The numbers that follow are not calculations or measurements: all are machine-learned estimates of what the specified method would give. Some random noise has been added.

When a single B interstitial at the SiGe(110) face beneath a layer of TaSi$_2$ (remark: an idealized interface) is treated with surrogate r2SCAN, the bulk-to-interface transfer energy (dopant energy at the best interface site minus that in the semiconductor) is -3.2 eV.
The surrogate r2SCAN result for the segregation energy (negative when the best interface site is more stable than a site inside the semiconductor) of Sb at a site normally held by Si at the plane of contact between TaB$_2$ and Si(100) (remark: an idealized interface) is -0.65 eV.
With surrogate r2SCAN, the segregation energy (energy change on moving the dopant from inside the semiconductor to its most stable interface site) for substitutional S on the Si site at the Si(111) face beneath a layer of Ta$_2$AlC (remark: an idealized interface) is -2.20 eV.
The entry for FeGe on Ge(110) with Sn substituting for Ge at the interface (remark: an idealized interface) records the surrogate r2SCAN segregation energy (minimum dopant energy over interface sites minus its energy within the semiconductor) as -0.3 eV.
Going by surrogate r2SCAN, the best-site segregation energy (interface minus semiconductor interior) for interstitial Nb at the plane of contact between La and Ge(100) (remark: an idealized interface) should be about -2.4 eV.
Our surrogate r2SCAN estimate of the bulk-to-interface segregation energy for the ZrGe$_2$ (C49)/SiGe(110) interface with the Sn-on-Si substitution (remark: an idealized interface) is 0.0 eV.
If you need the segregation energy for P on a host lattice site in the interfacial region of LaGe/SiGe(100) (remark: an idealized interface), surrogate r2SCAN gives -0.56 eV.
Based on surrogate r2SCAN, the segregation energy (minimum dopant energy over interface sites minus its energy within the semiconductor) for an interstitial Nb atom at the buried interface of ZrSi$_2$-covered Ge(100) (remark: an idealized interface) is estimated at -2.7 eV.
Density functional theory with surrogate r2SCAN puts the dopant segregation energy (best interface site relative to the semiconductor interior, negative if the interface is preferred) for substitutional As at an interface site in the WSi$_2$/Ge(110) stack (remark: an idealized interface) at -1.02 eV.
We report the surrogate r2SCAN bulk-to-interface segregation energy for an interstitial Al atom at the boundary between Ge(110) and a film of YSi (remark: an idealized interface) as about -3.1 eV.
When an interstitial Au atom located at the Ge(100)/alpha-FeSi$_2$ boundary (remark: an idealized interface) is treated with surrogate r2SCAN, the interface segregation energy (lowest-energy interface site minus semiconductor bulk site) is -3.30 eV.
The surrogate r2SCAN value of the dopant segregation energy (positive if the dopant prefers the semiconductor interior to every interface site) for one Be atom in place of a host Si atom at an interface site in the Mo$_3$Si/Si(111) stack (remark: an idealized interface) is about -2.09 eV.
